Estimated by a model fitted to DFT

| compound | space group | system | theory | remark | result |
|---|---|---|---|---|---|
| cubic diamond (C) | - | O-Sr pair (OC–SrC) | ML-predicted DFT-HSE06 | - | E_bind (E_F at the VBM, positive = bound) 3.42 eV |
| zircon (ZrSiO4) | - | Ta-vacancy pair (TaSi–VZr) | ML-estimated DFT-HSE06 | shallow levels aren't counted | transition level (+/-) above E_v 1.34 eV |
| monoclinic HfO2 | - | Ta-Ti pair (TaHf–TiHf) | ML-estimated DFT-HSE06 | shallow levels aren't counted | triple acceptor level (2-/3-) above E_v 5.63 eV |
| cubic BAs | F-43m | C-Mo pair (CAs–MoB) | ML-predicted DFT-HSE06 | - | E_bind ((C_{As}–Mo_{B})^{•} from C_{As}′ + Mo_{B}^{••}, positive = bound) 1.68 eV |
| ZnO | - | Li-Si pair (LiZn–SiO) | ML-estimated DFT-HSE06 | - | E_bind ((Li_{Zn}–Si_{O})^{•} from Li_{Zn}′ + Si_{O}^{••}, positive = bound) 1.88 eV |
| zinc blende ZnS | - | Re-vacancy pair (ReZn–VZn) | ML-DFT-HSE06 | shallow levels aren't counted | double acceptor level (-/2-) above E_v 3.16 eV |
| ceria (CeO2) | Fm-3m | vacancy of Ce next to interstitial C | estimated DFT-HSE06 | shallow levels aren't counted | triple donor level (3+/2+) below E_c 2.91 eV |
| h-BN | - | Hf-Zr pair (HfB–ZrB) | ML-estimated DFT-HSE06 | - | E_bind ((Hf_{B}–Zr_{B})′ from Hf_{B}^{×} + Zr_{B}′, positive = bound) 1.65 eV |
| Si | - | Pt-Co pair (Pt_{Si}–Co_{i}) | ML-predicted DFT-HSE06 | - | E_bind (E_F at the VBM, positive = bound) 0.19 eV |
| GaAs | - | W-H pair (W_{Ga}–H_{i}) | ML-DFT-HSE06 | - | E_bind (E_F at midgap, positive = bound) 0.78 eV |
| β-Ga2O3 | C2/m | Na on Ga's site next to Sn on Ga's site | surrogate DFT-HSE06 | shallow levels aren't counted | donor level (+/0) above E_v 0.82 eV |
| HfSiO4 | I41/amd | Cu on Si's site next to Sn on Hf's site | ML-predicted DFT-HSE06 | shallow levels aren't counted | triple acceptor level (2-/3-) above E_v 3.76 eV |
| hexagonal La2O3 | P-3m1 | migration of the C interstitial, q=0 | surrogate DFT-r2SCAN | - | migration barrier 1.64 eV |
| Ge | - | Zn-vacancy complex (ZnGe–VGe) | ML-DFT-HSE06 | - | E_bind ((Zn_{Ge}–V_{Ge})′ from Zn_{Ge}′′ + V_{Ge}^{×} + h⁺, positive = bound) 1.28 eV |
| anatase TiO2 | - | complex formed by Sc replacing Ti and an interstitial vanadium atom | ML-DFT-HSE06 | - | E_bind ((Sc_{Ti}–vanadium_{i})′ from Sc_{Ti}′ + vanadium_{i}^{×}, positive = bound) 0.16 eV |
| θ-Al2O3 | - | Ge-Si pair (GeAl–SiAl) | ML-DFT-HSE06 | - | E_bind ((Ge_{Al}–Si_{Al})′′ from Ge_{Al}′ + Si_{Al}′, positive = bound) 0.32 eV |
| ZnSe | - | P-Na pair (P_{Zn}–Na_{i}) | surrogate DFT-HSE06 | - | E_bind ((P_{Zn}–Na_{i})^{••} from P_{Zn}^{•} + Na_{i}^{•}, positive = bound) -0.2 eV |
| monoclinic ZrO2 | P21/c | Ta on Zr's site next to Ti on Zr's site | ML-predicted DFT-HSE06 | shallow levels aren't counted | acceptor level (0/-) above E_v 4.75 eV |
| 4H-SiC | - | Cl-N pair (ClC–NC) | surrogate DFT-HSE06 | shallow levels aren't counted | acceptor level (0/-) above E_v 3.11 eV |
| GaN | - | diffusion of the P_{Ga}-V_{Ga} complex, q=-1 | ML-DFT-HSE06 | - | migration barrier 3.55 eV |
| zinc-blende GaP | F-43m | O on P's site next to interstitial C | surrogate DFT-HSE06 | - | E_bind (neutral pair from neutral constituents, positive = bound) 2.03 eV |
| rutile SnO2 | P42/mnm | K on Sn's site next to Nb on Sn's site | ML-DFT-HSE06 | - | E_bind (E_F at the VBM, positive = bound) 0.24 eV |
| monoclinic InGaZnO4 | P2/m | P-Si pair (PGa–SiZn), an ordered alloy | ML-predicted DFT-HSE06 | - | E_bind ((P_{Ga}–Si_{Zn})^{••} from P_{Ga}^{×} + Si_{Zn}^{••}, positive = bound) 0.27 eV |
| monoclinic ordered Hf0.5Zr0.5O2 | Pc | Al-As pair (AlZr–AsZr), an ordered alloy | estimated DFT-HSE06 | - | E_bind ((Al_{Zr}–As_{Zr})^{×} from Al_{Zr}′ + As_{Zr}^{•}, positive = bound) 0.51 eV |
| alpha-quartz GeO2 | P3121 | Nb-N pair (Nb_{Ge}–N_{i}) | surrogate DFT-HSE06 | - | E_bind ((Nb_{Ge}–N_{i})^{•••} from Nb_{Ge}^{•} + N_{i}^{••}, positive = bound) -0.99 eV |
| alpha-SnO | P4/nmm | Ba-I pair (BaSn–IO) | estimated DFT-HSE06 | - | E_bind (E_F at midgap, positive = bound) 0.2 eV |
| rhombohedral perovskite LaAlO3 | - | Cd-vacancy pair (CdLa–VLa) | surrogate DFT-HSE06 | - | E_bind ((Cd_{La}–V_{La})′′′ from Cd_{La}′ + V_{La}′′, positive = bound) 0.14 eV |
| zinc blende Si0.5Ge0.5 | F-43m | As-Ni pair (As_{Si}–Ni_{i}), an ordered alloy | ML-predicted DFT-HSE06 | - | E_bind (neutral pair from neutral constituents, positive = bound) 0.08 eV |
| wurtzite AlN | P63mc | S on N's site next to interstitial Na | ML-DFT-HSE06 | - | E_bind ((S_{N}–Na_{i})^{••} from S_{N}^{•} + Na_{i}^{•}, positive = bound) -0.48 eV |
| cubic CaF2 | Fm-3m | K-Zr pair (KCa–ZrCa) | ML-DFT-HSE06 | - | E_bind ((K_{Ca}–Zr_{Ca})′ from K_{Ca}′ + Zr_{Ca}^{×}, positive = bound) 0.21 eV |
| 2H-MoS2 | P63/mmc | Cl-F pair (ClS–FS) | ML-estimated DFT-HSE06 | shallow levels aren't counted | double donor level (2+/+) above E_v 0.22 eV |
| bixbyite In2O3 | Ia-3 | complex formed by Mo replacing In and an interstitial vanadium atom | ML-DFT-HSE06 | - | E_bind ((Mo_{In}–vanadium_{i})^{•••} from Mo_{In}^{•} + vanadium_{i}^{••}, positive = bound) -0.49 eV |